Machine-learning estimates, not calculations

[ML-predicted r²SCAN+rVV10] TaS2(0001) (P6_3/mmc)/ScSb(100) (Fm-3m): separation work = 0.68 J/m2
[ML-predicted r²SCAN+rVV10] Cu3Au(111) bonded to Si2N2O(010) (sinoite type) (remark: this method failed its lab check): ideal work of separation (W_sep) = 1.59 J/m2
[ML-predicted r²SCAN+rVV10] PtSb(10-10) (P6_3/mmc)/SrIn2P2(0001) (P6_3/mmc) (remark: this method failed a lab check: work of separation): separation work = 1.47 J/m2
[ML-predicted r²SCAN+rVV10] Ir(111) on W2B(101) (CuAl2 structure) (remark: this method has passed no lab check, and failed one on pairs that react): ideal work of separation (W_sep) = 5.57 J/m2
[ML-predicted r²SCAN+rVV10] R-3c Zr3O(10-11) on Pm-3m HfIr3(100): separation work = 5.56 J/m2
[ML-predicted r²SCAN+rVV10] Ni3Se2(10-11) (R32)/CoSi(110) (P2_13): separation work = 1.77 J/m2
[ML-predicted r²SCAN+rVV10] I4/mcm Mo5Si3(100) on R-3m PdCoO2(0001): separation work = 5.29 J/m2
[ML-predicted r²SCAN+rVV10] Fm-3m CsH(100) on P-3m1 CaCd2P2(0001): separation work = 0.63 J/m2
[ML-predicted r²SCAN+rVV10] Im-3m Nb(110) on P4/nmm BaZrN2(001) (remark: this method failed a lab check: work of separation): separation work = 0.83 J/m2
[ML-predicted r²SCAN+rVV10] YSb(100) (Fm-3m)/YRh2(110) (Fd-3m): separation work = 2.33 J/m2
[ML-predicted r²SCAN+rVV10] Ce(111) bonded to Ta2Si(112) (CuAl2 type) (remark: this method has passed no lab check, and failed one on pairs that react): ideal work of separation (W_sep) = 3.34 J/m2
[ML-predicted r²SCAN+rVV10] Co(10-10) (P6_3/mmc)/La2O2Te(102) (I4/mmm) (remark: this method failed a lab check: work of separation): separation work = 1.28 J/m2